The following values are all machine-learning estimates of the named functional's results, rather than calculations or measurements. Some random noise has been added.

The ML-predicted HSE functional places the neutral-state binding energy for the nearest-neighbour pair of Al on the Mo sublattice and an added H atom on top of the layer in monolayer MoS2 at 1.8 eV.
If ML-predicted HSE is used for C substituting for O complexed with Zn at an interstitial site (C_O–Zn_i) in hexagonal La2O3 (#164), the resulting complex binding energy (neutral defects, isolated defects minus complex) is about 4.94 eV.
Estimated binding energy (isolated defects minus complex) for neutral pair from neutral constituents for interstitial N next to interstitial Ni in CaF2 (Fm-3m) (ML-predicted HSE): 6.40 eV.
The ML-predicted HSE data give the pairing energy for neutral defects (positive means attraction) for V_O-Zr_i in rutile SnO2 as about 0.24 eV.
Based on ML-predicted HSE, the E_b (neutral pair from neutral constituents, isolated defects minus complex) for W(C)–Y(C) in cubic diamond (C) is estimated at about 2.8 eV.
Going by ML-predicted HSE, the pairing energy for neutral defects (energy cost of separating the pair) for the Co_i–P_O center in anatase TiO2 (I4_1/amd, tetragonal) should be about 2.20 eV.
Within the ML-predicted HSE approximation, the binding energy (positive if they attract) (between neutral defects) for B on Ti's site next to Re on Ti's site in anatase TiO2 (I41/amd) takes the value 1.8 eV.
Here the pair binding energy (neutral defects, isolated defects minus complex) for $\mathrm{Al_{i}}$–$\mathrm{F_{i}}$ in cubic TeZn is given by ML-predicted HSE as 3.0 eV.
Q: What is the ML-predicted HSE E_bind for neutral pair from neutral constituents (isolated defects minus complex) for the Au interstitial next to the Zn interstitial (Auᵢ–Znᵢ) in hexagonal La₂O₃ (P3̄m1, #164)? A: 4.3 eV.
Modelling an As substitutional on Si complexed with a Be substitutional on N in sinoite (Si<sub>2</sub>N<sub>2</sub>O) with ML-predicted HSE, one finds that the E<sub>bind</sub> (neutral defects, > 0 is attractive) is 5.35 eV.
If you need the binding energy (neutral defects, energy cost of separating the pair) for a complex of arsenic substituting for hafnium and copper substituting for zirconium in ordered Hf₀.₅Zr₀.₅O₂ (#7, ordered alloy structure), ML-predicted HSE gives about 3.9 eV.
